Approximate values from a learned model for possibly hypothetical materials

Compound	Theory	Remark	W<sub>sep</sub> [J/m^2]
hexagonal Zr<sub>5</sub>Ge<sub>3</sub>(10-10) on top of tetragonal NbO<sub>2</sub>(101)	ML-r²SCAN+rVV10	this method failed a lab check	3.10
cubic YbHg(100) on top of orthorhombic Mo<sub>2</sub>C(111)	ML-r²SCAN+rVV10	this method failed a lab check	3.13
NaCl-type LaBi(100) on top of hexagonal Ta<sub>5</sub>N<sub>6</sub>(0001)	ML-r²SCAN+rVV10	this method failed a lab check	1.70
cubic BaF<sub>2</sub>(110) on top of β-NaN<sub>3</sub>(11-20)	ML-r²SCAN+rVV10	this method failed a lab check	0.49
P3121 BiPO4(10-10) on R-3m GeSb2Te4(0001)	ML-r²SCAN+rVV10	this method failed a lab check	0.17
Fddd TiSi2(010) on R-3m Ba3V2O8(01-12)	ML-r²SCAN+rVV10	this method failed a lab check	0.99
orthorhombic MoO<sub>3</sub>(100) on top of fcc Cu(100), lattice match 2	ML-r²SCAN+rVV10	this method failed a lab check	1.22
Pnma NiSi(001) on Pnma YScO3(110)	ML-r²SCAN+rVV10	this method failed a lab check	2.02
P-6m2 WN(10-12) on Pnma TiSi(001)	ML-r²SCAN+rVV10	this method failed a lab check	4.07
tetragonal TaO<sub>2</sub>(101) on top of orthorhombic Cu<sub>3</sub>Sn(100)	ML-r²SCAN+rVV10	this method failed a lab check	1.44
trigonal Sb<sub>2</sub>Te(0001) on top of rhombohedral Ca<sub>2</sub>AsI(0001)	ML-r²SCAN+rVV10	this method failed a lab check	0.16
I41/amd Sn(110) on Fm-3m Cu(111)	ML-r²SCAN+rVV10	this method failed a lab check	2.15
mullite-type Bi<sub>2</sub>Al<sub>4</sub>O<sub>9</sub>(010) on top of palmierite-type Sr<sub>3</sub>V<sub>2</sub>O<sub>8</sub>(0001)	ML-r²SCAN+rVV10	this method failed a lab check	0.63
Im-3m Fe(111) on I23 Bi12SiO20(110)	ML-r²SCAN+rVV10	this method failed a lab check	2.06
Pm-3m LaZn(110) on P-4m2 CdZnTe2(001) [zincblende (100)]	ML-r²SCAN+rVV10	this method failed a lab check	1.45
P63/mmc Zr(0001) on P42/mnm MgF2(100)	ML-r²SCAN+rVV10	this method failed a lab check	1.03
body-centered tetragonal In(101) on top of cubic ZrOS(110)	ML-r²SCAN+rVV10	this method failed a lab check	0.68
B2 TbMg(100) on top of bcc Nb(110), lattice match 2	ML-r²SCAN+rVV10	this method failed a lab check	2.62
trigonal CaMg<sub>2</sub>Sb<sub>2</sub>(10-11) on top of hexagonal VB<sub>2</sub>(10-11)	ML-r²SCAN+rVV10	this method failed a lab check	1.15
tetragonal SnF<sub>4</sub>(001) on top of antifluorite Li<sub>2</sub>O(111)	ML-r²SCAN+rVV10	this method failed a lab check	0.53
Fm-3m LaTe(100) on Cmcm ScGe(010)	ML-r²SCAN+rVV10	this method failed a lab check	1.15
R-3 MgTiO3(0001) on I-4 Cu2ZnSnS4(001), fit 2	ML-r²SCAN+rVV10	this method failed a lab check	1.32
orthorhombic TiGe<sub>2</sub>(111) on top of orthorhombic CaZrO<sub>3</sub>(001)	ML-r²SCAN+rVV10	this method failed a lab check	1.02
AlB2-type YSi<sub>2</sub>(10-11) on top of face-centered cubic Ag(111)	ML-r²SCAN+rVV10	this method failed a lab check	1.76